| Formula | Symmetry | System | Theory | Ionization potential [eV] |
|---|---|---|---|---|
| cubic Rb7Ta2CuSe9(110) slab | I-43m, No. 217 | from the bulk band edges | ML-r2SCAN+rVV10 | 3.86 |
| tetragonal Gd2GeB2O7(201) slab | P-42_1m, No. 113 | from the bulk band edges | ML-HSE | 6.09 |
| orthorhombic Cd2GeTe4(100) slab | Fddd, No. 70 | from the bulk band edges | ML-HSE | 5.51 |
| tetragonal Ba4Hf3O10(100) slab | I4/mmm, No. 139 | from the bulk band edges | ML-r²SCAN | 4.67 |